Learned estimates of DFT results for materials that may not exist (not calculations)

Sc<sub>2</sub>GeO<sub>5</sub> (Pnma)
functional: ML-r²SCAN+SOC
CB spin splitting: 0.0 meV

VK<sub>3</sub>Se<sub>2</sub>S<sub>2</sub> (P2<sub>1</sub>/c)
functional: ML-r²SCAN+SOC
CB spin splitting: 0.0 meV

PC<sub>10</sub>O<sub>6</sub>N<sub>3</sub>H<sub>8</sub> (C2)
functional: ML-r²SCAN+SOC
CB spin splitting: 0.0 meV

Cs2GeO2S (C2/m)
functional: ML-r²SCAN+SOC
CB spin splitting: 0.0 meV

Y2H2BrCl3 (P3m1)
functional: ML-r²SCAN+SOC
CB spin splitting: 3.0 meV

Pd<sub>2</sub>Sn<sub>5</sub>Se<sub>3</sub>S<sub>5</sub> (Fmm2)
functional: ML-r²SCAN+SOC
CB spin splitting: 10.2 meV

NaInPaBr6 (P-31c)
functional: ML-r²SCAN+SOC
CB spin splitting: 0.0 meV

NaAlW<sub>2</sub>O<sub>8</sub> (sodium aluminum tungstate) (P-3m1)
functional: ML-r²SCAN+SOC
CB spin splitting: 0.0 meV